Properties predicted by machine learning for possibly hypothetical materials (not first-principles results).

Zn3Se2S (Cmcm), neutral Zn vacancy, Zn-rich by ML-r2SCAN => energy of formation 3.14 eV
Sn5PdGe12O36 (C2), neutral oxygen monovacancy (V_O), O-rich chemical potentials by ML-r2SCAN => energy of formation 2.28 eV
FeInO3 (R3c), neutral iron monovacancy (V_Fe), Fe-rich chemical potentials by ML-r2SCAN+U => energy of formation 7.58 eV
Sc5AuGa2 (R-3m), neutral Au vacancy, Au-rich by ML-r2SCAN => energy of formation 2.79 eV
PtPbO4 (P2/c), neutral oxygen monovacancy (V_O), O-rich chemical potentials by ML-r2SCAN => energy of formation 1.83 eV
HgAgSe (C2/m), neutral selenium monovacancy (V_Se), Se-rich chemical potentials by ML-r2SCAN+rVV10 => energy of formation 1.41 eV
SnIr2La2 (C2/c), neutral iridium monovacancy (V_Ir), Ir-rich chemical potentials by ML-r2SCAN => energy of formation 1.42 eV
VNb2 (I4/mmm), neutral niobium monovacancy (v_Nb), Nb-rich chemical potentials by ML-r2SCAN => energy of formation 2.91 eV
GaAg2BSe4 (I-4), neutral silver monovacancy (V_Ag), Ag-rich chemical potentials by ML-r2SCAN+rVV10 => energy of formation 0.39 eV
Ag16Hg8Ge7RuO32 (P1), neutral oxygen monovacancy (V_O), O-rich chemical potentials by ML-r2SCAN+U => energy of formation 1.32 eV
Pr3Si2S8I (C2/c), neutral iodine monovacancy (V_I), I-rich chemical potentials by ML-r2SCAN+rVV10 => energy of formation 3.26 eV
Pt8ON2 (C2/m), neutral platinum monovacancy (V_Pt), Pt-rich chemical potentials by ML-r2SCAN => energy of formation 0.17 eV
In16Se21S3 (P-1), neutral In vacancy, In-rich by ML-r2SCAN+rVV10 => energy of formation 3.13 eV
Mg2ScO6P (C2/c), neutral phosphorus monovacancy (V_P), P-rich chemical potentials by ML-r2SCAN => energy of formation 13.44 eV
Ta7Ca6N14 (P6_3/m), neutral nitrogen monovacancy (V_N), N-rich chemical potentials by ML-r2SCAN => energy of formation 3.11 eV
DyZr2BIr7Pb2 (P6_3mc), neutral dysprosium monovacancy (V_Dy), Dy-rich chemical potentials by ML-r2SCAN => energy of formation 4.31 eV